# Output of a DFT surrogate for known or invented materials

Calculations on amorphous La47Si43Sc10 oxynitride with 31% N with an ML model of a learned potential yield a mass per unit volume of 4.84 g cm⁻³.
With an ML model of a learned potential, we obtain for amorphous Al62Co25Sr13 oxynitride with 20% N a mass per unit volume of 3.48 g cm⁻³.
With an ML model of a learned potential, we obtain for amorphous Si52Al36Sc12 oxide a mass per unit volume of 2.55 g cm⁻³.
With an ML model of a learned potential, we obtain for SiO2–MgO glass (87 mol% SiO2, 13 mol% MgO) a mass per unit volume of 2.25 g cm⁻³.
With an ML model of a learned potential, we obtain for Sc12Ge27Se61 glass (at.%) a mass per unit volume of 4.18 g cm⁻³.
With an ML model of a learned potential, we obtain for Sc2O3–Al2O3–Ta2O5 glass (60 mol% Sc2O3, 31 mol% Al2O3, 9 mol% Ta2O5) a mass per unit volume of 4.18 g cm⁻³.
Calculations on amorphous Ge22Ga6Sb41As31 with an ML model of a learned potential yield a mass per unit volume of 5.39 g cm⁻³.
With an ML model of a learned potential, we obtain for Ga6As42Se10S42 glass (at.%) a mass per unit volume of 3.51 g cm⁻³.
With an ML model of a learned potential, we obtain for Si0.45Al0.38Ta0.17O1.18N0.48 glass a mass per unit volume of 3.83 g cm⁻³.
With an ML model of a learned potential, we obtain for amorphous Sb53Y30Ta10Ti7 oxide a mass per unit volume of 5.03 g cm⁻³.
Calculations on SiO2–TiO2 glass (57 mol% SiO2, 43 mol% TiO2) with an ML model of a learned potential yield a mass per unit volume of 2.80 g cm⁻³.
Calculations on Ge9Si13As39S39 glass (at.%) with an ML model of a learned potential yield a mass per unit volume of 3.06 g cm⁻³.
With an ML model of a learned potential, we obtain for amorphous La58Ag24Si13Sr5 oxide a mass per unit volume of 5.35 g cm⁻³.
Calculations on amorphous Ge38Ga12Si8Te42 with an ML model of a learned potential yield a mass per unit volume of 5.02 g cm⁻³.
With an ML model of a learned potential, we obtain for La0.57Si0.43O0.97N0.5 glass a mass per unit volume of 5.11 g cm⁻³.
Calculations on amorphous Ga67Ti33 oxide with an ML model of a learned potential yield a mass per unit volume of 4.35 g cm⁻³.